Surrogate-model predictions

* zinc blende SiC, Ni_i–As_C: ML-HSE06 (remark: shallow levels aren't counted) trap level Et − Ev (2+/+) 0.44 eV